Estimated by a model fitted to DFT

We ran surrogate r2SCAN+rVV10 on tetragonal ZnSnAs2(110) with a SiC(110) (F-43m) overlayer and found that its work of separation is 2.08 J m⁻².
We ran surrogate r2SCAN+rVV10 on tetragonal Zr2Si(101) with a tetragonal Nb4N5(100) overlayer and found that its work of separation is 3.19 J m⁻².
When the Sb(0001)/quartz-type GeO2(0001) interface is calculated with surrogate r2SCAN+rVV10 (remark: this method failed a lab check: a work of adhesion's change between two substrates), the work of separation is 0.27 J m⁻².
When hexagonal Tc(10-11) with a cubic Nb3Au(100) overlayer is calculated with surrogate r2SCAN+rVV10, the work of separation is 4.96 J m⁻².
We ran surrogate r2SCAN+rVV10 on tetragonal Zr3GeO8(101) with an orthorhombic Ru4Si3(001) overlayer (remark: this method failed a lab check: work of separation) and found that its work of separation is 1.91 J m⁻².
We ran surrogate r2SCAN+rVV10 on hexagonal Cd(10-10) with a trigonal Ti2O(01-11) overlayer and found that its work of separation is 2.19 J m⁻².
When Pm-3m MgPd(111) on Fm-3m Co2MnGa(110) is calculated with surrogate r2SCAN+rVV10, the work of separation is 2.98 J m⁻².
When orthorhombic OsAs2(101) with a cubic BaS(100) overlayer is calculated with surrogate r2SCAN+rVV10, the work of separation is 0.77 J m⁻².
We ran surrogate r2SCAN+rVV10 on hexagonal BeO(11-20) with a cubic ZnSe2(100) overlayer and found that its work of separation is 0.42 J m⁻².
We ran surrogate r2SCAN+rVV10 on tetragonal CoPt(001) with a rhombohedral NiS(11-20) overlayer and found that its work of separation is 3.13 J m⁻².
We ran surrogate r2SCAN+rVV10 on orthorhombic LaYO3(001) with an orthorhombic BaCeO3(001) overlayer and found that its work of separation is 2.44 J m⁻².
We ran surrogate r2SCAN+rVV10 on tetragonal WSi2(110) with a rhombohedral Bi(0001) overlayer and found that its work of separation is 1.52 J m⁻².
When cubic BaS(100) with a cubic V3Ge(100) overlayer is calculated with surrogate r2SCAN+rVV10 (remark: this method failed a lab check: work of separation), the work of separation is 1.75 J m⁻².
We ran surrogate r2SCAN+rVV10 on Fm-3m Au(100) on P6/mmm LaGa2(10-11) and found that its work of separation is 2.61 J m⁻².
When the Tl(0001)/TiSi-terminated Ti5Si3(0001) interface is calculated with surrogate r2SCAN+rVV10 (remark: this method has passed no lab check, and failed one on pairs that react), the work of separation is 1.42 J m⁻².
We ran surrogate r2SCAN+rVV10 on tetragonal Mo5Si3(110) with a hexagonal Nb3S4(10-10) overlayer and found that its work of separation is 1.97 J m⁻².
We ran surrogate r2SCAN+rVV10 on tetragonal SrZnF4(101) with a tetragonal Ta3B2(100) overlayer (remark: this method failed a lab check: work of separation) and found that its work of separation is 2.17 J m⁻².
We ran surrogate r2SCAN+rVV10 on hexagonal Ti2AlC(0001) with an orthorhombic Pd3S(001) overlayer and found that its work of separation is 4.42 J m⁻².
We ran surrogate r2SCAN+rVV10 on Pm-3m CsPbBr3(100) on P-31m BaSb2O6(11-20) and found that its work of separation is 0.62 J m⁻².
We ran surrogate r2SCAN+rVV10 on cubic CaTe(100) with a monoclinic ScTaO4(010) overlayer and found that its work of separation is 0.69 J m⁻².
We ran surrogate r2SCAN+rVV10 on tetragonal AgAuF4(100) with an orthorhombic CaSnO3(010) overlayer and found that its work of separation is 1.19 J m⁻².
When cubic GeTe(111) with a hexagonal Zr5Al3C(0001) overlayer is calculated with surrogate r2SCAN+rVV10 (remark: this method failed a lab check: work of separation), the work of separation is 2.49 J m⁻².
When tetragonal ZnSb2O6(100) with a cubic TiW(100) [bcc (100)] overlayer is calculated with surrogate r2SCAN+rVV10 (remark: this method failed a lab check: work of separation), the work of separation is 4.43 J m⁻².
When hexagonal Ti(10-10) with a tetragonal Ba2Nb5O9(001) overlayer is calculated with surrogate r2SCAN+rVV10, the work of separation is 3.08 J m⁻².